monoclinic Sr₆AsP₂N in P2₁/c; ML-r2SCAN+rVV10; estimated hydrostatic deformation potential of the lowest direct gap (dE/d ln V) -1.79 eV
tetragonal ordered Mg₀.₇₅Cd₀.₂₅S in I4̄2m; ML-r2SCAN+rVV10; estimated hydrostatic deformation potential of the lowest direct gap (dE/d ln V) -4.16 eV
orthorhombic TbCuBi₅O₁₀ in Ibam; ML-DFT-r2SCAN (remark: 4f levels left out); estimated hydrostatic deformation potential of the lowest direct gap (dE/d ln V) 0.82 eV
tetragonal GaPO₄ in I4₁; ML-DFT-r2SCAN; estimated hydrostatic deformation potential of the lowest direct gap (dE/d ln V) -1.54 eV